* Mg₄SiSn [P3m1], Si vacancy: ML-r2SCAN with HSE06 band edges (remark: further charges may be stable) transition level above valence band (+1/0) 0.37 eV
* SnCdCu₂Se₃S [Cm], F incorporated on the Se sublattice: ML-r2SCAN with HSE06 band edges (remark: further charges may be stable) transition level above valence band (+1/0) 0.73 eV